A fitted model's guesses for possibly hypothetical materials (not simulated directly)

Task: estimate the ML-r2SCAN+rVV10 result for a-HfO$_2$-Al$_2$O$_3$-La$_2$O$_3$ (molar ratio 74.2:20.1:5.7) (remark: a learned potential made the glass).
Answer: formation energy E$_f$ -3.60 eV/atom

Q: What does ML-r2SCAN give for tetragonal CuAg$_2$ (I4/mmm)?
A: The elastic shear modulus is 30.0 GPa.

Q: What does ML-r2SCAN give for the (2 0 1) surface of tetragonal ScNbAl$_2$ (P4/mmm)?
A: The WF is 3.88 eV.

Q: What does ML-r2SCAN give for Ca6AuZn5 (Cmmm)?
A: The plasma frequency ω$_p$ is 5.20 eV.

Q: What does ML-r2SCAN+rVV10 give for monoclinic N$_{30}$H$_{34}$O$_8$ (C2)?
A: The formation energy per atom is -0.24 eV/atom.

Task: estimate the ML-r2SCAN result for ThAgAsO (R-3m).
Answer: total (electronic + ionic) dielectric constant 28.1

Q: What does ML-r2SCAN give for the (10-11) surface of ZnAl2O(BO3)2 (R32)?
A: The surface energy σ is 0.98 J/m2.

Task: estimate the ML-r2SCAN+rVV10 with HSE06 band edges result for Te vacancy in YBiAlTe3 (P-3m1) (in the growth that favours it most) (remark: further charges may be stable).
Answer: formation energy with the Fermi level at midgap 2.04 eV

Q: What does ML-r2SCAN+U give for a neutral O vacancy defect in orthorhombic GaNbO$_3$ (Pnma) (in the oxygen-rich limit)?
A: The defect formation energy is 5.03 eV.

Task: estimate the ML-r2SCAN result for a-Y$_2$O$_3$-SiO$_2$ (molar ratio 33.3:66.7) (remark: a learned potential made the glass).
Answer: energy of formation -3.38 eV/atom

Q: What does ML-r2SCAN+rVV10 with HSE06 band edges give for Tb incorporated on the Zn sublattice in cubic ZnTe (in the growth limit that most favours this defect) (remark: further charges may be stable)?
A: The formation energy with the Fermi level at midgap is 1.71 eV.

Task: estimate the ML-r2SCAN result for the a-SiO$_2$/gadolinium oxide/a-HfO$_2$ heterostructure with an interlayer cation sheet density of 3.6×10¹⁴ cm⁻² (remark: a learned potential made the glass; this method failed a lab check; the HfO2 is largely crystalline).
Answer: V$_t$ shift -0.446 V

Task: estimate the ML-r2SCAN+U result for tetragonal Al$_2$DyO$_4$ (P4$_1$22).
Answer: formation energy per atom -3.36 eV/atom

Q: What does ML-r2SCAN give for rhombohedral Sc$_3$ZrTiN$_5$ (R3m)?
A: The bulk resistivity at room temperature is 22.7 μΩ-cm.

Q: What does ML-r2SCAN give for tetragonal Mg$_2$V$_2$Rh (I4/mmm)?
A: The predicted VBM–CBM gap is 0.00 eV.

Task: estimate the ML-r2SCAN and r2SCAN+rVV10 result for triclinic Tl$_4$Nb$_2$S$_{11}$ (P$\bar{1}$).
Answer: electronic dielectric constant 7.34

Q: What does ML-r2SCAN+rVV10 with HSE06 band edges give for the Ag(111) (Fm$\bar{3}$m)/PbSe(110) (Fm$\bar{3}$m) interface (remark: this method failed a lab check)?
A: The Schottky barrier Φ$_n$ is -0.27 eV.

Task: estimate the ML-r2SCAN+rVV10 result for amorphous Si40In27Ga23Al10 oxide (remark: a learned potential made the glass).
Answer: density ρ 4.19 g/cm^3

Task: estimate the ML-r2SCAN result for the (100) surface of Ca3Mg2Be10Al2P8 (P1) (from the bulk band edges).
Answer: VBM depth below vacuum 3.77 eV

Q: What does ML-HSE06 give for orthorhombic BeGa$_2$N$_2$Se (Pmn2$_1$)?
A: The predicted VBM–CBM gap is 3.21 eV.

Task: estimate the ML-r2SCAN result for the (1 1 2) surface of triclinic LaYScAlO$_6$ (P$\bar{1}$).
Answer: VBM depth below vacuum 6.30 eV

Q: What does ML-r2SCAN give for a-MgO-TiO$_2$ (molar ratio 65:35) (remark: a learned potential made the glass)?
A: The ε$_s$ is 16.1.

Q: What does ML-r2SCAN+rVV10 with HSE06 band edges give for GeO$_2$(100) (P4$_2$/mnm) with a BaS(100) (Fm$\bar{3}$m) overlayer, lattice match 2?
A: The valence band step from GeO$_2$ to BaS is 3.38 eV.

Q: What does ML-r2SCAN give for the (10$\bar{1}$1) surface of rhombohedral DyAl$_3$ (R$\bar{3}$m)?
A: The WF is 3.71 eV.

Q: What does ML-r2SCAN give for orthorhombic Mg$_4$Al$_{12}$Mo$_2$S$_{23}$ (Cmmm) (temperature: 300 K)?
A: The lattice thermal conductivity κ$_{pure}$ of isotopically pure material is 6.9 W m⁻¹ K⁻¹.

Q: What does ML-r2SCAN give for trigonal ScHf$_3$Zn$_8$ (P3m1)?
A: The elastic shear modulus is 71 GPa.

Q: What does ML-r2SCAN give for Co$_{81}$W$_{19}$ metallic glass (remark: a learned potential made the glass; the modulus is about 15% above a fully relaxed glass's)?
A: The tensile modulus is 180 GPa.

Q: What does ML-r2SCAN give for tetragonal ZrTi$_6$Ga$_6$Rh$_3$ (P4mm)?
A: The elastic shear modulus is 70 GPa.

Task: estimate the ML-r2SCAN+rVV10 result for ZnSe(110) (F$\bar{4}$3m) grown on CaSe(100) (Fm$\bar{3}$m) (remark: this method failed a lab check).
Answer: work of separation 0.35 J/m2

Task: estimate the ML-HSE06+SOC result for Zn0.625Cd0.375Te/Hg0.5Cd0.5Te on CdTe(001) (remark: this method failed a lab check).
Answer: conduction band step from Zn$_{0.625}$Cd$_{0.375}$Te to Hg$_{0.5}$Cd$_{0.5}$Te -0.79 eV

Q: What does ML-r2SCAN+rVV10 give for monoclinic K$_2$Rb$_3$TlBr$_6$ (C2/m)?
A: The predicted VBM–CBM gap is 4.25 eV.

Q: What does ML-HSE06 give for a-Si$_{26}$S$_{25}$Se$_{21}$Ge$_{15}$Ga$_{13}$ (remark: a learned potential made the glass)?
A: The predicted energy gap excluding band tails is 2.13 eV.